ML estimates for real and hypothetical materials

According to ML-r²SCAN, Rh in Cu at 650 K has a Gibbs free energy of grain boundary segregation of -0.13 eV. According to ML-r²SCAN, Al with Sn in solid solution (550 K) has a Gibbs free energy of grain boundary segregation of -0.67 eV. According to ML-r²SCAN, N in Pt at 400 K has a Gibbs free energy of grain boundary segregation of -0.45 eV. According to ML-r²SCAN, Cu with Ti in solid solution (450 K) has a Gibbs free energy of grain boundary segregation of -0.46 eV.